Neural-network predictions.

ML-r2SCAN run on solid solution of strontium in palladium at a temperature of 750 K finished: grain boundary segregation free energy = -1.02 eV
ML-r2SCAN run on solid solution of lanthanum in platinum at a temperature of 850 K finished: grain boundary segregation free energy = -1.36 eV
ML-r2SCAN run on solid solution of thallium in gold at a temperature of 400 K finished: grain boundary segregation free energy = -0.42 eV
ML-r2SCAN run on solid solution of manganese in molybdenum at a temperature of 850 K finished: grain boundary segregation free energy = -0.37 eV
ML-r2SCAN run on solid solution of fluorine in platinum at a temperature of 550 K finished: grain boundary segregation free energy = -0.65 eV
ML-r2SCAN run on Zn in Ag at 400 K finished: grain boundary segregation free energy = -0.13 eV
ML-r2SCAN run on solid solution of aluminum in rhodium at a temperature of 400 K finished: grain boundary segregation free energy = -0.20 eV
ML-r2SCAN run on solid solution of barium in copper at a temperature of 850 K finished: grain boundary segregation free energy = -2.26 eV
ML-r2SCAN run on solid solution of cadmium in nickel at a temperature of 800 K finished: grain boundary segregation free energy = -0.72 eV
ML-r2SCAN run on Pd in Ta at 800 K finished: grain boundary segregation free energy = -0.51 eV
ML-r2SCAN run on solid solution of tellurium in molybdenum at a temperature of 800 K finished: grain boundary segregation free energy = -1.32 eV
ML-r2SCAN run on solid solution of tin in titanium at a temperature of 800 K finished: grain boundary segregation free energy = -0.23 eV
ML-r2SCAN run on solid solution of nickel in iridium at a temperature of 900 K finished: grain boundary segregation free energy = -0.21 eV
ML-r2SCAN run on solid solution of magnesium in titanium at a temperature of 550 K finished: grain boundary segregation free energy = -0.17 eV
ML-r2SCAN run on Ca impurity in HCP Co at T = 800 K finished: grain boundary segregation free energy = -1.34 eV
ML-r2SCAN run on solid solution of phosphorus in aluminum at a temperature of 500 K finished: grain boundary segregation free energy = -0.60 eV